Formula, Symmetry, Theory, Optical absorption per unit volume of a small spherical particle in water between 400 and 700 nm [μm²/μm³]
W₄GaC₂, Cmcm, ML-r²SCAN, 12
HfTi2LiN, Cmcm, ML-r²SCAN, 16
Y₄FePt₅, C2/m, ML-r²SCAN, 16
Al₆PtZn, I4/mmm, ML-r²SCAN, 8.4